Approximate values from a learned model for possibly hypothetical materials (not simulated directly)

ML-r²SCAN+rVV10 run on Mg4OBr6 in P63mc finished: mh* = 3.6 mₑ
ML-HSE06 + SOC run on In0.5Ga0.5As/CdS on GaAs(001) (remark: this method failed a lab check) finished: CBO (second layer − the first layer) = -0.19 eV